Compound & Symmetry & Functional & Result \\
\hline
triclinic La2Y2Hf3O12 & P-1 & ML-DFT-HSE06 & net magnetic moment 0.000 μB per atom \\
orthorhombic Sr3NdO3Cl3 & Pnma & ML-DFT-r2SCAN & Debye temperature of the mean phonon frequency 394 K \\
tetragonal Ti4SnIr3 & I4/mmm & ML-DFT-r2SCAN & density 11.6 g/cm³ \\
trigonal HfNbSnB & P-3m1 & ML-DFT-r2SCAN & cohesive energy 6.13 eV/atom \\